Surrogate-model predictions

estimated HSE06 run on monoclinic HfO2, Lu on Hf's site next to interstitial Mn (remark: shallow levels aren't counted) finished: location of ε(+4/+3) above the valence band edge = 0.89 eV
ML-HSE06 run on bixbyite In2O3, hafnium atom occupying an indium site next to an iron atom at an interstitial site (remark: shallow levels aren't counted) finished: (+3/+2) level measured from the valence band maximum = 1.55 eV
ML-estimated HSE06 run on wurtzite GaN (P63mc), interstitial N next to interstitial Ni (remark: shallow levels aren't counted) finished: thermodynamic +3/+2 level above the valence band = 0.06 eV
surrogate HSE06 run on cuprite Cu2O, interstitial Mn as a nearest neighbour of the Na_Cu substitutional defect (remark: shallow levels aren't counted) finished: transition level above valence band (+1/0) = 1.49 eV
ML-HSE06 run on Hf0.5Zr0.5O2 in hafnia's polar orthorhombic form, with Hf and Zr in alternate (001) planes, Y occupying one Hf site paired with Sc substituting for Hf at nearest-neighbour distance (remark: shallow levels aren't counted) finished: +1/0 level relative to the VBM = 0.56 eV
ML-predicted HSE06 run on tetragonal SrTiO3, nearest-neighbor pair of Zn in place of one Sr atom and a Sc atom occupying a Sr site (remark: shallow levels aren't counted) finished: energy of the +3/+2 transition above the valence band top = 0.34 eV
ML-estimated HSE06 run on α-quartz SiO2, B_Si-N_i complex (remark: shallow levels aren't counted) finished: ε(-1/-2) referenced to the valence band edge = 5.56 eV
ML-estimated HSE06 run on h-BN, fluorine at a nitrogen site paired with an indium atom occupying a boron site (remark: shallow levels aren't counted) finished: transition level above valence band (+1/0) = 2.61 eV
ML-predicted HSE06 run on silicon, Pd_Si-Co_i pair (remark: shallow levels aren't counted) finished: transition level above valence band (+1/0) = 0.48 eV
ML-predicted HSE06 run on wurtzite ZnO, Ta occupying one Zn site adjacent to a single Sn atom replacing Zn (remark: shallow levels aren't counted) finished: ε(+5/+3) referenced to the valence band edge = 1.17 eV
ML-predicted HSE06 run on 4H-SiC (P63mc), nearest-neighbor pair of a Co_i interstitial and Sn in place of one Si atom (remark: shallow levels aren't counted) finished: 0/-1 thermodynamic level (from VBM) = 2.98 eV
surrogate HSE06 run on cubic Sc2O3 (Ia-3), Ge occupying one Sc site paired with a vacancy on the Sc sublattice at nearest-neighbour distance (remark: shallow levels aren't counted) finished: transition level above valence band (-2/-4) = 4.72 eV